Ga3Sb (Pmmm) | ML-r²SCAN+rVV10 | Im ε_inter at ħω = 2 eV 27